About these data: all values are estimated by a machine-learned model of the named method and are neither calculated nor measured. Some random noise has been added.

The binding energy (energy released when two neutral defects form a neutral pair) that ML-HSE06 assigns to In2O3 (Ia-3) with an extra Al atom between lattice sites sitting right next to W at an interstitial site is -0.26 eV.
Based on ML-r2SCAN, the work of separation for the Rh(001)-on-polar orthorhombic hafnia-type ZrO2(100) interface carrying an amount of H equivalent to 0.92 ML (remark: not checked against measurements) is estimated at 0.62 J/m2.
Applied to the F_i defect directly beside Co at a site normally held by Ge in Ge (Fd-3m), ML-HSE06 gives the pair stabilization energy (energy saved by combining two neutral defects into a neutral complex) as 1.20 eV.
The predicted neutral complex binding energy for a single Cd atom replacing Si in the first coordination shell of Se occupying one Si site in SiGe (F-43m), using ML-HSE06, is 1.67 eV.
The entry for a substitutional As atom at the interface between Zn (hcp) and Si(111) (remark: an idealized interface) records the ML-r2SCAN dopant segregation energy as about -0.9 eV.
In this work, the neutral complex binding energy for substitutional Au on the Ge site in the first coordination shell of Br on a host lattice site in germanium at the ML-HSE06 level is 1.5 eV.
The ML-r2SCAN functional places the energy of segregation (dopant at the optimal interface site minus dopant in the semiconductor) for an extra O atom between lattice sites at an interface site in the Os (hcp)/Si(001) stack (remark: an idealized interface) at -0.92 eV.
ML-r2SCAN+rVV10 work of separation for the Sn(100)/W5Si3-type Mo5Si3(101) boundary decorated with 1.3e15 F atoms per square centimetre (remark: this method has passed no lab check, and failed one on pairs that react): 0.28 J/m².
Evaluating the binding energy (cost of moving the two defects far apart, all species neutral) for a complex of the Cu interstitial and an extra Mn atom between lattice sites at nearest-neighbour separation in Ga2O3 (C2/m) with ML-HSE06 gives -0.19 eV.
